A machine-learned model estimated all of the following values to approximate the stated functional; they are not calculations or measurements. Some random noise has been added.

For Br occupying one O site immediately neighbouring the V_O defect in α-quartz SiO2, the ML-predicted HSE06 neutral complex binding energy is 1.2 eV.
ML-predicted HSE06 pair binding energy for a pair of adjacent defects in zinc-blende GaSb comprising Mn at an interstitial site and the B-on-Ga substitution (remark: all defects neutral): about 1.27 eV.
The ML-predicted HSE06 pair binding energy for an extra Zr atom between lattice sites and C on the O sublattice side by side in bixbyite Y2O3 (remark: all defects neutral) is 6.2 eV.
ML-predicted HSE06 neutral-pair binding energy (positive when the pair is more stable than its separate neutral parts) for the nearest-neighbour configuration of S on the P sublattice and one H atom in an interstitial position in InP: 0.5 eV.
We consider a single O atom replacing S paired with a single Cl interstitial at nearest-neighbour distance in bulk 2H-MoS2, for which the ML-predicted HSE06 binding energy (energy released when two neutral defects form a neutral pair) is 1.1 eV.
The ML-predicted HSE06 value of the neutral-state binding energy for monolayer MoSe2 containing Ni on the Mo sublattice and Pd at a site normally held by Mo as nearest neighbours is 1.62 eV.
For a system consisting of wurtzite BeO containing substitutional Te on the O site and Cu occupying one Be site as nearest neighbours, the ML-predicted HSE06 binding energy (energy released when two neutral defects form a neutral pair) is 2.5 eV.
For reference, the ML-predicted HSE06 defect binding energy (pair and separate parts all uncharged, positive means bound) for interstitial Sc directly beside Re substituting for Si in 3C-SiC is about 2.26 eV.
